## Ta4Si (Pbcm, No. 57)
ML-r2SCAN results
bulk modulus: 213 GPa